Surrogate-model predictions for possibly hypothetical materials (not first-principles results).

an ML model of a dielectric-dependent hybrid + SOC run on LaAl0.75Sc0.25O3/Ba0.5Sr0.5TiO3 on La0.5Y0.5Al0.25Sc0.75O3(001) (remark: this method failed a lab check) finished: conduction-band edge of Ba0.5Sr0.5TiO3 above that of LaAl0.75Sc0.25O3 = -2.4 eV
an ML model of a dielectric-dependent hybrid + SOC run on β-Al0.5In0.25Ga1.25O3/β-Al0.5Ga1.5O3 on β-Al1.25Ga0.75O3(−201) (remark: this method failed a lab check) finished: conduction-band edge of β-Al0.5Ga1.5O3 above that of β-Al0.5In0.25Ga1.25O3 = 0.2 eV
an ML model of a dielectric-dependent hybrid + SOC run on La0.5Y0.5Al0.75In0.25O3–LaGa0.25Sc0.75O3 heterointerface on a (001) NaNbO3 substrate (remark: this method failed a lab check) finished: conduction-band edge of LaGa0.25Sc0.75O3 above that of La0.5Y0.5Al0.75In0.25O3 = -0.2 eV
an ML model of a dielectric-dependent hybrid + SOC run on β-Al0.75In0.25GaO3–β-Al1.5Ga0.5O3 heterointerface on a (010) β-Ga2O3 substrate (remark: this method failed a lab check) finished: conduction-band edge of β-Al1.5Ga0.5O3 above that of β-Al0.75In0.25GaO3 = 1.0 eV
an ML model of a dielectric-dependent hybrid + SOC run on SrGeO3/CaSn0.75Ge0.25O3 on LaAlO3(001) (remark: this method failed a lab check) finished: conduction-band edge of CaSn0.75Ge0.25O3 above that of SrGeO3 = 2.1 eV
an ML model of a dielectric-dependent hybrid + SOC run on BaHf0.75Ti0.25O3–K0.5Ag0.5Ta0.75Nb0.25O3 heterointerface on a (001) LaAl0.5Lu0.5O3 substrate (remark: this method failed a lab check) finished: conduction-band edge of K0.5Ag0.5Ta0.75Nb0.25O3 above that of BaHf0.75Ti0.25O3 = -0.9 eV
an ML model of a dielectric-dependent hybrid + SOC run on β-Al0.75In0.5Ga0.75O3/β-Ga2O3 on β-Al0.25In0.25Ga1.5O3(−201) (remark: this method failed a lab check) finished: conduction-band edge of β-Ga2O3 above that of β-Al0.75In0.5Ga0.75O3 = -0.3 eV
an ML model of a dielectric-dependent hybrid + SOC run on β-Al0.75Ga1.25O3–β-Al0.75In0.25GaO3 heterointerface on a (001) β-Al0.25Ga1.75O3 substrate (remark: this method failed a lab check) finished: conduction-band edge of β-Al0.75In0.25GaO3 above that of β-Al0.75Ga1.25O3 = -0.2 eV